Surrogate-model predictions

{"formula": "CSi", "sg": "P6_3mc, no. 186", "case": "vanadium hopping between interstitial positions, 4H, neutral charge state", "xc": "estimated DFT (r2SCAN)", "migration barrier [eV]": 2.68}
{"formula": "O2Zr", "sg": "P4_2/nmc, no. 137", "case": "Vac_Zr-mediated Sn_Zr diffusion, tetragonal, 4- charge state", "xc": "ML-predicted DFT (r2SCAN)", "migration barrier [eV]": 2.97}